ML estimates (not calculations).

| Crystal | Symmetry | Theory | Room-temperature resistivity [μΩ·cm] |
|---|---|---|---|
| RbPt9AgGeSb2 | Amm2 | ML-r²SCAN | 31.2 |